Estimates, from a fitted model

# ML-estimated elastic constant C44 [GPa]
Hg3CuI8 is 8.4
Ni0.4Ru0.6 is 151
Ba2GeO4 is 28.7
Ba0.84Pd1.16 is 19.4
SiEr3Ga2Au3 (space group P-62m) is 60
NaRbSeO4 is 15.8
SrLiF3 is 50
TiW2O8 is 28.7
In2Co3S4 is 41.8
TiVTa is 39.1
Tb0.6Y0.4 is 22.5
NiFe2B2N is 110
CaTi7N10 is 138
ScAsO4 (space group P3_121) is 65
Zn2Ti4O is 78
RbCsCl2 is 5.6
Cr2Cs2PHO10 is 9.4
CrNbTeO6 is 56
RbIn3 is 16.9
SnZr is 44.9
B2Mo5Sn is 140
VLuBa9Ge3O19 is 38.5
MnNb2 is 56
ZrTl2Ca5B2O13 is 38.0